Surrogate-model predictions (not simulated directly)

## monoclinic CrTiF5 in C2/m
ML-r²SCAN+U and HSE06 results
static dielectric constant: 5.81

## La3MnCo8 in R3m, (01-12) surface
ML-r2SCAN results
surface energy: 1.22 J/m²

## triclinic C8H18BrVO2TeZn in P-1
ML-HSE06 results
estimated band gap: 3.57 eV

## FeBi4RhS8Cl2 in C2/m
ML-r²SCAN+rVV10 results
hole mass: 1.32 m_e

## IrO2(110)/ML BiOI
ML-r²SCAN+rVV10 with HSE06 band edges results
remark: this method failed a lab check
electron barrier: 0.02 eV

## tetragonal ScBi3S6(001) in I4_1/amd
ML-r2SCAN results
ionization energy: 5.55 eV

## NbIr/ZnTe(001)
ML-r2SCAN results
interface energy: 1.20 J/m²

## Ti5Ge2As2 in Cmce, (100) surface
ML-r2SCAN results
work function: 4.69 eV

## Ca-doped Ni at 800 K
ML-r2SCAN results
free energy of segregation to grain boundaries: -1.59 eV

## tetragonal Sr2MgSi2O7 in P-42_1m
ML-HSE06 results
electronic permittivity: 2.64

## monoclinic Mg3InAg3F12 in Cm
ML-r2SCAN results
static dielectric constant: 8.8

## tetragonal Co2Ni5In in I4/mmm
ML-r2SCAN results
bulk modulus: 189 GPa

## RbNaNpF6 in P-31c
ML-r2SCAN results
electron effective mass: 48 electron masses

## cubic SrMgNi4(100) in F-43m
ML-r²SCAN+rVV10 results
work function: 3.46 eV

## Ca2Zn2Cd2Te5O in P4/nmm
ML-G0W0 with spin-orbit coupling results
estimated band gap: 1.87 eV

## trigonal PbAlSbO6(11-20) in P-31c
ML-r2SCAN results
surface energy: 1.34 J/m²